Estimated by a model fitted to DFT

Calculations on Pd(111) on NiSi2(110) (fluorite structure) with surrogate r2SCAN+rVV10 (remark: this method has passed no lab check, and failed one on pairs that react) yield a work of separation (WoS) of 4.1 J m-2. With surrogate r2SCAN+rVV10, we obtain for cubic cobalt monosilicide (111)/body-centered cubic tantalum(111) a work of interfacial separation of 4.6 J m-2.